Formula, Symmetry, Method, Hole effective mass along [001] [m0]
Na3SiSe4, Pmm2, ML-r2SCAN+rVV10, 1.93
C3VO4(SbO4), C2/m, ML-r2SCAN+U, 4.5
Li₇Mg₄₈NaO₆₄Sc₈, I4/mmm, ML-r²SCAN, 3.5
BaCa2Al6O12, P-1, ML-r²SCAN, 5.0
As₂Ca₂CsRb, P4mm, ML-r2SCAN+rVV10, 3.0
K2RbAg3AuBr9, C2, ML-r2SCAN+rVV10, 0.84
Li₂SrGeO₄ (lithium strontium germanate), I-42m, ML-r2SCAN+U, 2.89
Fe₂S₆W, Pnnm, ML-r2SCAN+U, 1.81